Task: estimate the ML-DFT-r2SCAN result for MgSc2In3Au12 [F-43m].
Answer: imaginary part of the dielectric function at 633 nm 20.7

Task: estimate the ML-DFT-r2SCAN result for Ti2N [P-62m].
Answer: ε′(633 nm) 0.0

Task: estimate the ML-DFT-r2SCAN result for CaIr2AlC [Cmcm].
Answer: unscreened Drude plasma frequency ħω_p 3.72 eV

Task: estimate the ML-DFT-r2SCAN result for Ca3 Mg7 Pt4 [C2/m].
Answer: imaginary part of the dielectric constant due to interband transitions at 1.25 eV 30.6

Q: What does ML-DFT-r2SCAN give for Ca6InGe3O5 [P-3m1]?
A: The atomization energy per atom is 4.90 eV per atom.

Task: estimate the ML-DFT-r2SCAN result for In2 O12 Si3 Sr3 [Ia-3d].
Answer: largest phonon DOS gap 199 1/cm

Q: What does ML-DFT-r2SCAN give for Ca1 Cu4 Ga1 [P-6m2]?
A: The intensity reflection coefficient at 633 nm is 76.5 %.

Q: What does ML-r2SCAN+rVV10 shifted to the HSE06 gap give for Br6 Ca2 Li1 Tl1 [P312]?
A: The photovoltaic efficiency limit of a 0.5 μm film from direct optical transitions is 0.0 %.

Q: What does ML-DFT-r2SCAN give for La1 Si2 [P21/c]?
A: The elastic constant C33 is 134 GPa.

Q: What does ML-DFT-r2SCAN give for Ba1 Cu1 Hf2 Sn1 [I4mm]?
A: The small-sphere absorption in water over the 400–700 nm range is 16.8 μm²/μm³.

Q: What does ML-DFT-r2SCAN give for BiIn8Ti7O32 [P1]?
A: The magnetization M is 0.018 μB/atom.

Task: estimate the ML-DFT-r2SCAN result for Rh1 V1 Y1 [P-6m2].
Answer: formation energy per atom including spin-orbit coupling -0.40 eV per atom

Task: estimate the ML-r2SCAN shifted to the HSE06 gap result for La1 Lu1 O8 Ta2 [I-4m2].
Answer: reciprocal dispersive power 42.0

Task: estimate the ML-DFT-r2SCAN result for Ni3 Pd1 Ta2 [Pmm2].
Answer: imaginary part of the dielectric constant due to interband transitions at 2 eV 21.8

Q: What does ML-DFT-HSE06 give for Ag vacancy in Ag2CdSnTe3Se [Cm] (remark: further charges may be stable)?
A: The E_c − ε(-1/0) is 0.54 eV.

Task: estimate the ML-DFT-r2SCAN result for Au8 Ge1 Ni4 [Pmm2].
Answer: atomization energy per atom 3.79 eV per atom

Task: estimate the ML-r2SCAN+rVV10 result for the Ni(001)/Al-ended AlB2(10−14) interface.
Answer: equilibrium interface separation d_eq 1.44 Å

Task: estimate the ML-DFT-r2SCAN result for Fe2 Ni4 Re1 Si1 [Pm] (remark: probably metallic, and in good metals electrons carry most of the heat).
Answer: lower limit of lattice thermal conductivity 1.28 W m⁻¹ K⁻¹

Task: estimate the ML-DFT-r2SCAN result for Mg1 N4 W1 Zn2 [I-42m].
Answer: energy separation between the two highest valence bands 0.126 eV

Task: estimate the ML-DFT-r2SCAN result for Ge5 Mg1 Sr4 [P4/mmm].
Answer: intensity reflection coefficient at 633 nm 53.6 %

Task: estimate the ML-DFT-r2SCAN result for Ca3 La6 Pd6 Pt5 V3 [R3m].
Answer: fraction of incident sunlight absorbed by an opaque specimen 44.9 %

Task: estimate the ML-r2SCAN+rVV10 result for Ir1 Mn1 Sb6 [C2/m].
Answer: elastic modulus 116 GPa

Task: estimate the ML-r2SCAN+rVV10 result for Br1 Pa1 Rb1 Te2 [P21/m].
Answer: electron density-of-states effective mass 15.2 m_e

Q: What does ML-DFT-HSE06 give for Dy2 Rb1 Te5 Tl3 [Cmcm] (remark: 4f levels left out)?
A: The estimated direct band gap is 1.55 eV.